At the ML-r²SCAN+rVV10 shifted to the HSE06 gap level, MgYNa3Br8 (space group #148) shows a 589 nm birefringence of 0.0067.